ML-HSE06 + spin-orbit coupling gives Zn0.375Cd0.625S0.0625Se0.9375/Al0.625Ga0.375Sb on In0.5Ga0.5As(001) (remark: this method failed a lab check) a valence-band edge of Zn0.375Cd0.625S0.0625Se0.9375 above that of Al0.625Ga0.375Sb of -1.54 eV.